# Properties predicted by machine learning (not first-principles results)

PbTc on top of amorphous HfO₂ / ML-r²SCAN (remark: a learned potential made the glass; this method failed a lab check) / EWF: 4.1 eV
RbCl3 (I41/acd) / ML-r²SCAN+U / effective hole mass: 4 m₀